Estimates for ideal, clean interfaces

ML-predicted r²SCAN+rVV10 run on vacancy-ordered double perovskite Cs2ZrCl6(110)/cubic SrF2(110) interface finished: work of separation = 0.23 J/m²
ML-predicted r²SCAN+rVV10 run on ε-GaSe(0001)/orthorhombic La3TaO7(110) interface finished: work of separation = 0.3 J/m²
ML-predicted r²SCAN+rVV10 run on body-centered tetragonal In(001)/fcc Cu(111) interface finished: work of separation = 2.07 J/m²
ML-predicted r²SCAN+rVV10 run on L12 CuAu3(100)/fcc Rh(100) interface finished: work of separation = 3.71 J/m²